Machine-learning estimates, not calculations

compound, method, remark, work of separation W_sep [J/m²]
film of ThP(100) on K₂Te(110), ML-estimated r2SCAN+rVV10, this method failed a lab check: work of separation, 0.53
film of Ca(100) on TlCl(110), ML-estimated r2SCAN+rVV10, this method failed a lab check: work of separation, 0.99
film of VB(010) on Nb₅Te₄(110), ML-estimated r2SCAN+rVV10, -, 2.48
film of Ni₃Si(110) on YNi₂(110), ML-estimated r2SCAN+rVV10, -, 4.9
film of YPd₃(111) on Zr(0001), ML-estimated r2SCAN+rVV10, -, 3.64
Pm-3m PrMg(110) on Pm-3m ThTe(110), ML-estimated r2SCAN+rVV10, -, 1.69
film of CoPt(001) on ErSb(100), ML-estimated r2SCAN+rVV10, -, 2.84
Pnma HfSi(210) on Fd-3m YRh2(100), ML-estimated r2SCAN+rVV10, -, 3.8
film of VN(100) on PdSb₂(100), ML-estimated r2SCAN+rVV10, -, 1.13
film of YNi₂(111) on Ta(100), ML-estimated r2SCAN+rVV10, -, 3.41
C2/c CaAl4O7(100) on Pnnm FeAs2(010), ML-estimated r2SCAN+rVV10, -, 0.73
film of ZnAl₂Se₄(100) on RbF(100), ML-estimated r2SCAN+rVV10, -, 0.17
I4/mmm Pa(110) on P63/mmc Cr2AlC(10-10), ML-estimated r2SCAN+rVV10, -, 3.7
film of TaSe₃(001) on LuPd(110), ML-estimated r2SCAN+rVV10, -, 2.05
film of Ag(111) on CoSn₂(101), ML-estimated r2SCAN+rVV10, -, 1.68
film of cubic ZnS(111)A on Li₂Se(111), ML-estimated r2SCAN+rVV10, -, 0.56
film of Pb(111) on ScS(100), ML-estimated r2SCAN+rVV10, -, 0.7
film of CaF₂(110) on Mg₂Si(111), ML-estimated r2SCAN+rVV10, -, 0.94
film of VRh₃(100) on K₂Se₃(010), ML-estimated r2SCAN+rVV10, this method failed a lab check: work of separation, 2.93
CoAl(110) on HfN(001) (rock salt structure), ML-estimated r2SCAN+rVV10, "this method has passed no lab check, and failed one on pairs that react", 3.13
film of Fe(110) on BaNb₇O₉(001), ML-estimated r2SCAN+rVV10, -, 1.93
film of YAg(110) on ThN(100), ML-estimated r2SCAN+rVV10, -, 1.68
film of YIr₂(111) on TaSi₂(101̄0), ML-estimated r2SCAN+rVV10, -, 4.24
Fm-3m GdSb(100) on R-3m Bi4Se3(0001), ML-estimated r2SCAN+rVV10, -, 0.7